Estimated by a model fitted to DFT

When P at a site normally held by O with a single Cu interstitial as its nearest neighbour in monoclinic HfO2 is calculated with estimated HSE06, the pair binding energy at total charge +7 is -1.6 eV. We ran ML-HSE06 on interstitial Cl next to interstitial Fe in 4H-SiC and found that its binding energy (attraction positive) for Cl_i(-1) + Fe_i(+1) → Cl_i–Fe_i(0) is 1.22 eV. We ran ML-HSE06 on a complex of substitutional O on the N sublattice and an extra, interstitial O atom in wurtzite GaN and found that its binding energy when E_F lies at the valence band's top is 0.01 eV. We ran ML-estimated HSE06 on the As_Si-K_i complex in α-quartz SiO2 and found that its complex binding energy, As_Si(0) + K_i(+1) → As_Si–K_i(+1) is 0.41 eV.